Compound  Space group  Case  Theory  Remark  Result
RhSi on H-terminated diamond(001)  -  -  ML-r2SCAN with HSE06 band edges  this method failed a lab check  n-type SBH 4.89 eV
ordered AgBTe0.5S1.5  C2  Ag_B center  ML-r2SCAN with HSE06 band edges  further charges may be stable  E(−/0) - E_VBM 0.59 eV
LiCuIn2Te4  I-4  (001) face, from the bulk band edges  ML-HSE06  -  valence band maximum below the vacuum level 5.41 eV
ML palladium diselenide/tantalum disulfide interface  -  -  ML-r2SCAN+rVV10 with HSE06 band edges  this method failed a lab check  n-type SBH 1.82 eV
ordered Mg0.75Zn0.25BeGe2As4  I-4  Be_i center  an ML model of the study of a defect (r2SCAN, against HSE06's band edges)  further charges may be stable  ΔE_f of the defect at midgap under optimal growth conditions for its formation 2.27 eV
largely disordered Sc3Ir on amorphous ZrO2  -  -  ML-r2SCAN  a learned potential made the glass; this method failed a lab check  effective metal work function 3.52 eV
Sr3Ga2Sn3O12  I41/acd  -  ML-r2SCAN  -  K_0 136 GPa
amorphous SiC:H (79 at.% Si, 9 at.% C and 12 at.% H, mass density 2.160 g cm⁻³)  -  -  ML-r2SCAN+rVV10  a learned potential made the glass  modulus of elasticity 102 GPa
Ni4Ga2Te2S5  P4/mbm  -  ML-r2SCAN+rVV10  -  hole effective mass m_h* 1.69 m0
amorphous W17.6Al16.9O39.9N25.5  -  -  ML-r2SCAN+rVV10  a learned potential made the glass  modulus of elasticity 126 GPa
NaGaGe5Sb2S6O9  C2/c  at T = 300 K  ML-r2SCAN  -  isotopically pure lattice thermal conductivity 1.15 W/(m K)
amorphous Zr29.4Ga4.8O65.9  -  -  ML-r2SCAN+rVV10  a learned potential made the glass  density (d) 5.48 g cm⁻³
Na2ZnNiF6  P21/c  -  ML-r2SCAN+U  -  hole effective mass m_h* 3.5 m0
R-3m KYS2(10-14) on Pm-3m LaAlO3(110)  -  -  ML-r2SCAN+rVV10 with HSE06 band edges  -  E_v(KYS2) - E_v(LaAlO3) 1.98 eV
amorphous Pb58Al42 oxide  -  -  ML-r2SCAN+rVV10  a learned potential made the glass  formation energy -2.12 eV per atom
Y5Hf7BTe4S12  P-6m2  (0001) face  ML-r2SCAN  -  workfunction 5.08 eV